1. Al [Fm-3m], dilute Nb solute: ML-DFT-r2SCAN solution energy E_sol (elemental solute reference) -1.10 eV